Estimates from a network trained on simulations for known or invented materials:

ML-r2SCAN+rVV10 with HSE06 band edges run on KNdTe2 (0001)/SnS2 (0001) heterojunction (remark: 4f levels left out) finished: valence-band offset (KNdTe2 minus SnS2) = 2.19 eV
ML-r2SCAN with HSE06 band edges run on PtSn4 contact to GaAs (001) (remark: this method failed a lab check) finished: Schottky barrier to the conduction band = 0.70 eV
ML-r2SCAN+rVV10 run on ReTeS (P-1), temperature: 300 finished: mean κ_lat at 300 K with no phonon–isotope scattering (r2SCAN phonon BTE) = 22.4 W/(m K)
ML-r2SCAN+rVV10 run on amorphous B0.46Zn0.33Ga0.21O1.33 (remark: a learned potential made the glass) finished: density ρ = 3.88 g/cm^3
ML-r2SCAN+rVV10 with HSE06 band edges run on monolayer HfSe2 on Zr(10-10) (remark: this method failed a lab check) finished: Schottky barrier to the conduction band = 0.28 eV
ML-r²SCAN run on amorphous Hf49Al41Nb10 oxide (remark: a learned potential made the glass) finished: εs = 15.5
ML-r2SCAN+U run on orthorhombic Al4NiBeO8 (100) surface (#36) finished: VBM depth below vacuum = 6.16 eV
ML-HSE run on tetragonal BeO (#136), oxygen-site carbon (remark: further charges may be stable) finished: (+/0) level relative to the valence band maximum = 2.72 eV
ML-r²SCAN run on orthorhombic Hf2GaKO6 (100) surface (#63) finished: VBM depth below vacuum = 5.02 eV
ML-r²SCAN run on Ag2Cr3TaS8 (P2/m) finished: estimated bandgap = 0.31 eV
ML-r2SCAN and r2SCAN+rVV10 run on monoclinic HgNa2SiTeS3 (#8) finished: ε_inf = 5.47
ML-r2SCAN+rVV10 run on monoclinic TiSeCl (#11) (remark: without LO-TO splitting) finished: highest Γ-point phonon frequency = 329 cm⁻¹